Surrogate-model predictions

Q: What does estimated r2SCAN+rVV10 give for Pt(100) (Fm-3m) deposited on Cs2ZrCl6(100) (Fm-3m) (remark: this method failed a lab check: work of separation)?
A: The work of separation is 0.4 J/m².

Q: What does estimated r2SCAN+rVV10 give for Al3Sc(111) bonded to BaO(110) (remark: this method failed a lab check: a work of adhesion's change between two substrates)?
A: The work of separation is 1.3 J/m².

Q: What does estimated r2SCAN+rVV10 give for Nb4AlC3(0001) (P63/mmc) deposited on AuSn4(010) (Ccce)?
A: The work of separation is 3 J/m².

Q: What does estimated r2SCAN+rVV10 give for HfN(100) (Fm-3m) deposited on ThTe(100) (Pm-3m)?
A: The work of separation is 2.4 J/m².

Task: estimate the estimated r2SCAN+rVV10 result for Pd(110) (Fm-3m) deposited on NdZn(110) (Pm-3m).
Answer: work of separation 3.9 J/m²

Task: estimate the estimated r2SCAN+rVV10 result for Fm-3m Co(100) on I41md NbP(103).
Answer: work of separation 3.7 J/m²

Task: estimate the estimated r2SCAN+rVV10 result for CrB4(100) (Pnnm) deposited on Si3Ge(110) (P-4m2) [diamond structure (100)] (remark: this method failed a lab check: work of separation).
Answer: work of separation 4.1 J/m²

Task: estimate the estimated r2SCAN+rVV10 result for Na(111) (Im-3m) deposited on CoPt(101) (P4/mmm).
Answer: work of separation 1.8 J/m²

Q: What does estimated r2SCAN+rVV10 give for W(110) bonded to ReB2(10−10) (remark: this method has passed no lab check, and failed one on pairs that react)?
A: The work of separation is 5.8 J/m².

Task: estimate the estimated r2SCAN+rVV10 result for ZrSi2(001) (Cmcm) deposited on ThP(100) (Fm-3m).
Answer: work of separation 1.5 J/m²

Task: estimate the estimated r2SCAN+rVV10 result for Ni3N(0001) (P6322) deposited on Mg2Sn(111) (Fm-3m) (remark: this method failed a lab check: work of separation).
Answer: work of separation 2.7 J/m²

Q: What does estimated r2SCAN+rVV10 give for Pt(111) (Fm-3m) deposited on Na2Te(111) (Fm-3m) (remark: this method failed a lab check: work of separation)?
A: The work of separation is 1.1 J/m².

Q: What does estimated r2SCAN+rVV10 give for P4/mbm V3B2(201) on F-43m NdPdBi(110) (remark: this method failed a lab check: work of separation)?
A: The work of separation is 2.7 J/m².

Q: What does estimated r2SCAN+rVV10 give for Co(10-10) (P63/mmc) deposited on Nb5Te4(100) (I4/m)?
A: The work of separation is 1.6 J/m².

Task: estimate the estimated r2SCAN+rVV10 result for V(100) (Im-3m) deposited on ZrRh3(100) (Pm-3m).
Answer: work of separation 5.7 J/m²

Q: What does estimated r2SCAN+rVV10 give for Pd(001) bonded to ZrN(110) (remark: this method has passed no lab check, and failed one on pairs that react)?
A: The work of separation is 4.2 J/m².

Q: What does estimated r2SCAN+rVV10 give for Pb(001) bonded to LiYF4(101) (remark: this method failed a lab check: a work of adhesion's change between two substrates)?
A: The work of separation is 0.3 J/m².

Q: What does estimated r2SCAN+rVV10 give for Fm-3m LaMg3(100) on I41md NbAs(001)?
A: The work of separation is 3.1 J/m².

Q: What does estimated r2SCAN+rVV10 give for Mo5Si3(110) (I4/mcm) deposited on CrB(111) (Cmcm)?
A: The work of separation is 4.7 J/m².

Q: What does estimated r2SCAN+rVV10 give for YIr2(110) (Fd-3m) deposited on Gd3GaO6(110) (Cmc21) (remark: this method failed a lab check: work of separation)?
A: The work of separation is 2.1 J/m².

Q: What does estimated r2SCAN+rVV10 give for In(110) (I4/mmm) deposited on C(100) (Fd-3m) (remark: this method failed a lab check: work of separation)?
A: The work of separation is 3.3 J/m².

Task: estimate the estimated r2SCAN+rVV10 result for Pd(001) bonded to corundum-type Ga2O3(11−20) (remark: this method failed a lab check: a work of adhesion's change between two substrates).
Answer: work of separation 1.4 J/m²

Task: estimate the estimated r2SCAN+rVV10 result for P63/mmc C(0001) on Fm-3m Mg2Si(111) (remark: this method failed a lab check: work of separation).
Answer: work of separation 0.5 J/m²

Q: What does estimated r2SCAN+rVV10 give for ZrN(100) (Fm-3m) deposited on Ni2In3(01-11) (P-3m1)?
A: The work of separation is 1.5 J/m².